Estimated by a model fitted to DFT

Task: estimate the ML-predicted r2SCAN result for the Zr interstitial in the +2 charge state in TiO2 (space group P42/mnm) (rutile).
Answer: migration enthalpy 1.71 eV

Q: What does estimated HSE06 give for the Re_Al-V_Al pair in wurtzite AlN (space group P63mc)?
A: The binding energy at E_F = the conduction band's bottom is -0.46 eV.

Task: estimate the ML-predicted r2SCAN result for Ta-site Cr with an adjacent Ta vacancy in rock-salt TaC.
Answer: activation energy for migration 4.73 eV

Task: estimate the ML-predicted HSE06 result for the Mg_Hf-Cr_i complex in Hf0.5Zr0.5O2 in hafnia's polar orthorhombic form, with Hf and Zr in alternate (001) planes (remark: shallow levels aren't counted).
Answer: -2/-3 charge-state transition energy above the VBM 5.25 eV

Q: What does surrogate HSE06 give for a N atom at an interstitial site beside Y in place of one Zr atom in monoclinic ZrO2 (space group P21/c)?
A: The complex binding energy, Y_Zr(-1) + N_i(+2) → Y_Zr–N_i(+1) is 0.67 eV.

Q: What does ML-HSE06 give for the Ge_C-Sc_Si pair in 4H-SiC (remark: shallow levels aren't counted)?
A: The +3/+2 ionization level above the VBM is 0.14 eV.

Q: What does estimated r2SCAN give for B interstitial [-1] in rhombohedral LiTaO3?
A: The diffusion barrier is 1.34 eV.

Task: estimate the ML-estimated HSE06 result for La on Ga's site next to interstitial vanadium (V, which isn't a vacancy) in zinc-blende GaAs (space group F-43m).
Answer: pair binding energy (positive = bound) for La_{Ga}^{0} + vanadium_{i}^{+} -> (La_{Ga}-vanadium_{i})^{+} 0.29 eV

Task: estimate the estimated HSE06 result for a complex of Ni in place of one Si atom and a Si vacancy in orthorhombic Si2N2O.
Answer: binding energy (positive if they attract) (between neutral defects) 2.2 eV

Q: What does surrogate HSE06 give for the Al_Ga-Ba_Ga pair in wurtzite GaN (space group P63mc) (remark: shallow levels aren't counted)?
A: The 0/-1 ionization level above the VBM is 1.05 eV.

Q: What does estimated HSE06 give for N on Se's site next to Te on Se's site in bulk 2H-WSe2?
A: The complex binding energy, N_Se(-1) + Te_Se(0) → N_Se–Te_Se(-1) is 0.15 eV.

Task: estimate the surrogate r2SCAN result for W_int with charge +1 in GaSb (zinc-blende).
Answer: migration enthalpy 0.96 eV

Task: estimate the estimated HSE06 result for I_Te + V_Te complex [+3] in CdTe (zinc-blende).
Answer: migration enthalpy 1.28 eV

Task: estimate the ML-predicted HSE06 result for the P_C substitutional defect paired with an extra F atom between lattice sites at nearest-neighbour distance in C (space group Fd-3m).
Answer: binding energy associated with P_C(+1) + F_i(-1) → P_C–F_i(0) 0.97 eV

Q: What does ML-predicted HSE06 give for the B_Si-Fe_i complex in alpha-quartz SiO2 (space group P3221)?
A: The binding energy when E_F lies at the valence band's top is 1.37 eV.

Q: What does estimated r2SCAN give for Y hopping via vacancies in HfO2 (space group Pca21) (polar orthorhombic, on Hf's site, paired with a vacancy of Hf, charge -5)?
A: The migration energy is 2.86 eV.

Task: estimate the ML-HSE06 result for He atom at an interstitial site [+2] in crystalline InGaZnO4, with Ga and Zn ordered in rows.
Answer: diffusion barrier 1.2 eV

Q: What does estimated HSE06 give for As on O's site next to Ti on Ge's site in rutile GeO2 (remark: shallow levels aren't counted)?
A: The thermodynamic +3/+1 level above the valence band is 1.32 eV.

Task: estimate the estimated HSE06 result for In on Si's site next to interstitial N in silicon.
Answer: binding energy (Fermi level at the conduction band's bottom) 0.19 eV

Task: estimate the estimated r2SCAN result for Be(i) carrying total charge +2 in Sc2O3 (space group Ia-3) (bixbyite).
Answer: activation energy for migration 1.87 eV

Task: estimate the ML-r2SCAN result for the +1 state of H_int in bixbyite In2O3.
Answer: migration barrier 0.96 eV

Task: estimate the estimated HSE06 result for the Ca_Y-La_Y complex in bixbyite Y2O3.
Answer: binding energy (positive if they attract) (Ca_Y(0) + La_Y(0) → Ca_Y–La_Y(0)) 0.19 eV

Task: estimate the ML-estimated r2SCAN result for substitutional O on the Ti sublattice diffusing with a Ti vacancy in TiN (space group Fm-3m) (rock-salt).
Answer: hopping barrier for long-range diffusion 3.35 eV

Q: What does ML-estimated HSE06 give for the Be_Al-N_O complex in alpha-Al2O3 (space group R-3c) (remark: shallow levels aren't counted)?
A: The +1/0 level relative to the VBM is 2.02 eV.